Read every value below as a machine-learned estimate of what the stated method would give, not as a calculation or measurement. Some random noise has been added.

Property: interface segregation energy (lowest-energy interface site minus semiconductor bulk site); system: one Sc atom in an interstitial position at an interface site in the a-ZrO1.71N0.19/SiGe3(001) stack (remark: an idealized interface; a learned potential made the glass); estimated DFT-r2SCAN value: about -3.96 eV.
Within estimated DFT-r2SCAN, the interfacial segregation energy (energy at the preferred interface site, taking the semiconductor interior as zero) for one Mo atom in an interstitial position located at the SiGe(100)/MnSi boundary (remark: an idealized interface) comes to about -2.3 eV.
As for one Mg atom in place of a host Si atom at the buried interface of Cu2As-covered Si(100) (remark: an idealized interface), the segregation energy (negative when the best interface site is more stable than a site inside the semiconductor) with estimated DFT-r2SCAN comes out at -1.7 eV.
For one N atom in an interstitial position at the interface of W on SiGe(100) (remark: an idealized interface), the interface segregation energy expected from estimated DFT-r2SCAN is -1.89 eV.
In estimated DFT-r2SCAN, the energy of segregation (dopant at the optimal interface site minus dopant in the semiconductor) associated with the ScPt3/Si(111) heterointerface hosting the Cr interstitial (remark: an idealized interface) is -1.31 eV.
Estimated DFT-r2SCAN puts the segregation energy (final minus initial energy as the dopant leaves the semiconductor interior for the best interface site) for an interstitial Ru atom at the Pd5In3/Si(111) interface (remark: an idealized interface) at -2.3 eV.
When one Au atom in an interstitial position at the Si(110) face beneath a layer of Zr3Cu4Si2 (remark: an idealized interface) is treated with estimated DFT-r2SCAN, the best-site segregation energy (interface minus semiconductor interior) is about -2.4 eV.
For a system consisting of Ta at an interstitial site at the buried interface of Ni2Si-covered Ge(111) (remark: an idealized interface), the estimated DFT-r2SCAN segregation energy (best interface site versus semiconductor bulk, negative values favour pile-up) is -2.5 eV.
The value we adopt for the estimated DFT-r2SCAN segregation energy per atom (most stable interface position minus a position inside the semiconductor) of one H atom in an interstitial position at the interface that Si(110) forms with HfGe2 (remark: an idealized interface) is about -1.2 eV.
